# Learned estimates of DFT results for materials that may not exist (not first-principles results)

With ML-r2SCAN, we obtain for NaCr2AgBi2Se2O16 (space group I-4) an energy offset of the second conduction band from the first of 0.08 eV.

Calculations on NiTi4(NbO4)6 (space group P-1) with ML-r2SCAN yield an energy offset of the second conduction band from the first of 0.11 eV.

With ML-r²SCAN+rVV10, we obtain for NaCs5Cl6 (space group C2/m) an energy offset of the second conduction band from the first of 1.02 eV.

With ML-r²SCAN+rVV10, we obtain for PF5 (phosphorus pentafluoride) (space group P2/m) an energy offset of the second conduction band from the first of 1.39 eV.

With ML-r²SCAN+rVV10, we obtain for SnYKSe3 (space group P21/m) an energy offset of the second conduction band from the first of 0.48 eV.

With ML-r²SCAN+rVV10, we obtain for GaYBa2Te5 (space group Cmc21) an energy offset of the second conduction band from the first of 0.40 eV.

Calculations on CeLi2I8 (space group C2/m) with ML-r²SCAN+rVV10 yield an energy offset of the second conduction band from the first of 0.15 eV.

With ML-r²SCAN+rVV10, we obtain for CuCeLiTe3 (space group Cmcm) an energy offset of the second conduction band from the first of 0.00 eV.

With ML-r2SCAN, we obtain for La2WO10S2 (space group P-1) an energy offset of the second conduction band from the first of 0.10 eV.

Calculations on K2MgTe2 (space group Ibam) with ML-r²SCAN+rVV10 yield an energy offset of the second conduction band from the first of 0.74 eV.

With ML-r2SCAN, we obtain for Cs2VC2O4S5 (space group Pna21) an energy offset of the second conduction band from the first of 0.00 eV.

Calculations on Bi2RbCsTe4 (space group I4/mcm) with ML-r²SCAN+rVV10 yield an energy offset of the second conduction band from the first of 0.35 eV.

With ML-r²SCAN+rVV10, we obtain for Hf17H24C18N6 (space group P-1) an energy offset of the second conduction band from the first of 0.20 eV.

With ML-r2SCAN, we obtain for Y3MgAlSe7 (space group P63) an energy offset of the second conduction band from the first of 0.07 eV.

Calculations on Cs2BeSiSe4 (space group Pmn21) with ML-r2SCAN yield an energy offset of the second conduction band from the first of 0.13 eV.

With ML-r²SCAN+rVV10, we obtain for C8H16Ga2N8Pt (space group P-1) an energy offset of the second conduction band from the first of 0.12 eV.

With ML-r²SCAN+rVV10, we obtain for LaBaSbTeS2 (space group P1) an energy offset of the second conduction band from the first of 0.57 eV.

Calculations on Ca12P3I10F5 (space group Immm) with ML-r2SCAN yield an energy offset of the second conduction band from the first of 0.12 eV.

With ML-r²SCAN+rVV10, we obtain for Y6TeI10 (space group P-1) an energy offset of the second conduction band from the first of 0.16 eV.

With ML-r²SCAN+rVV10, we obtain for AsPH18N4O8 (space group C2/m) an energy offset of the second conduction band from the first of 1.59 eV.

With ML-r²SCAN+rVV10, we obtain for SnLa2K2Se6 (space group C2/m) an energy offset of the second conduction band from the first of 1.70 eV.

Calculations on CsYbCl3 (space group Pm-3m) with ML-r²SCAN+rVV10 yield an energy offset of the second conduction band from the first of 0.36 eV.

Calculations on C8H6N2O4 (space group C2221) with ML-r²SCAN+rVV10 yield an energy offset of the second conduction band from the first of 0.01 eV.

With ML-r2SCAN, we obtain for PbPO2Br (space group C2) an energy offset of the second conduction band from the first of 0.55 eV.